Machine-learning estimates, not calculations

crystal & method & remark & work of separation [J m⁻²] \\
\hline
AgMg(110)/valentinite-type Sb$_2$O$_3$(100) interface & estimated r2SCAN+rVV10 & this method failed a lab check: a work of adhesion's change between two substrates & 0.3 \\
film of trigonal CaZn$_2$P$_2$(0001) on tetragonal BaS$_3$(101) & estimated r2SCAN+rVV10 & - & 0.5 \\
film of cubic AuZn(111) on orthorhombic Bi$_2$SiO$_5$(100) & estimated r2SCAN+rVV10 & this method failed a lab check: work of separation & 1.3 \\
film of tetragonal AgGaS$_2$(110) on rhombohedral SmSI(0001) & estimated r2SCAN+rVV10 & - & 0.2 \\
Nb(110)/rock salt-type VC(110) interface & estimated r2SCAN+rVV10 & this method has passed no lab check, and failed one on pairs that react & 5.3 \\
film of trigonal Ta$_2$C(0001) on TiO$_2$(101) [P4$_2$/mnm] & estimated r2SCAN+rVV10 & this method failed a lab check: work of separation & 3.2 \\
film of tetragonal Ca$_4$As$_2$O(001) on cubic OsSi(100) & estimated r2SCAN+rVV10 & - & 2.6 \\
film of orthorhombic Pd$_3$S(111) on β-WP$_2$(021) & estimated r2SCAN+rVV10 & - & 3 \\
film of rhombohedral LaCuO$_2$(01-12) on rhombohedral RbTmS$_2$(10-14) & estimated r2SCAN+rVV10 & - & 0.9 \\
Fd-3m SrPd2(100) on P63/mmc Co(0001) & estimated r2SCAN+rVV10 & - & 2.5 \\
Zr(0001)/M′-fergusonite-type YTaO$_4$(010) interface & estimated r2SCAN+rVV10 & this method failed a lab check: a work of adhesion's change between two substrates & 1.7 \\
film of L10 NbIr(101) on hexagonal MoN(11-20) & estimated r2SCAN+rVV10 & - & 4.2 \\
La(001)/wurtzite-type ZnO(10−10) interface & estimated r2SCAN+rVV10 & this method failed a lab check: a work of adhesion's change between two substrates & 1.9 \\
C2/c Cu6Sn5(100) on F-43m VFeSb(110) & estimated r2SCAN+rVV10 & this method failed a lab check: work of separation & 2.3 \\
film of rhombohedral Sb(0001) on bcc W(100) & estimated r2SCAN+rVV10 & - & 2.8 \\
film of γ′-Cu$_3$Al(100) on WC-type ZrTe(10-10) & estimated r2SCAN+rVV10 & - & 1 \\
film of tetragonal Ba$_3$TiS$_5$(001) on tetragonal RbN$_3$(001) & estimated r2SCAN+rVV10 & - & 0.7 \\
Fm-3m Al(100) on Fm-3m Ni(110) & estimated r2SCAN+rVV10 & - & 4.7 \\
film of orthorhombic Pd$_2$B(101) on rhombohedral InF$_3$(11-20) & estimated r2SCAN+rVV10 & this method failed a lab check: work of separation & 0.6 \\
film of hexagonal NbN(10-10) on rutile IrO$_2$(110) & estimated r2SCAN+rVV10 & - & 1.5 \\
film of rock-salt ErAs(100) on hexagonal MoSe$_2$(0001) & estimated r2SCAN+rVV10 & this method failed a lab check: work of separation & 0.5 \\
film of orthorhombic AuSn$_4$(110) on cubic CaO(100) & estimated r2SCAN+rVV10 & this method failed a lab check: work of separation & 0.8 \\
film of TaN(10-10) [P-6m2] on hexagonal PdTe(10-10) & estimated r2SCAN+rVV10 & - & 0.6 \\
film of hexagonal Mg(0001) on perovskite YScO$_3$(110) & estimated r2SCAN+rVV10 & this method failed a lab check: work of separation & 1 \\
film of B2 VTc(110) on tetragonal Ba$_4$As$_2$O(001) & estimated r2SCAN+rVV10 & this method failed a lab check: work of separation & 1.5 \\
film of hexagonal NiSb(10-10) on rhombohedral RbErO$_2$(10-14) & estimated r2SCAN+rVV10 & this method failed a lab check: work of separation & 0.6 \\
film of hexagonal SrPd$_5$(10-10) on tetragonal V$_3$B$_2$(110) & estimated r2SCAN+rVV10 & - & 4.8 \\
film of cubic LaH$_2$(111) on tetragonal CuGaSe$_2$(101) & estimated r2SCAN+rVV10 & this method failed a lab check: work of separation & 1.7 \\
film of α-Pt$_2$Si(112) on tetragonal W$_2$B(001) & estimated r2SCAN+rVV10 & - & 4.5 \\
F-43m GaSb(100) on P4mm PbTiO3(210) & estimated r2SCAN+rVV10 & - & 1 \\
film of hexagonal Pd$_2$Ge(10-10) on rutile RuO$_2$(100) & estimated r2SCAN+rVV10 & - & 1.8 \\
film of fcc Au(100) on γ′-Cu$_3$Al(001) & estimated r2SCAN+rVV10 & - & 2.7 \\